Values estimated by a neural network for materials that may not exist (not simulated directly)

ML-r²SCAN run on yttrium niobium nitride (YNbN3) (space group Pmmn), (001)-oriented surface finished: work function Φ = 4.69 eV
ML-r²SCAN run on Ti2Ga3 (space group P21/m), (100) surface finished: work function Φ = 4.35 eV
ML-r²SCAN run on Np-Ru compound NpRu3 (space group Pm-3m), (310)-oriented surface finished: work function Φ = 3.80 eV
ML-r²SCAN run on yttrium copper gold germanide (Y2CuAu3Ge4) (space group P-4m2), (001)-oriented surface finished: work function Φ = 4.55 eV